Surrogate-model predictions

Task: estimate the surrogate r²SCAN+rVV10 result for cubic ZrRh3(100) on a MoSi2-type TaNi2(112) substrate.
Answer: separation work 5.13 J/m²

Q: What does surrogate r²SCAN+rVV10 give for R-3m Y2C(0001) on P63mc CdSe(10-10) (remark: this method failed a lab check: work of separation)?
A: The separation work is 1.79 J/m².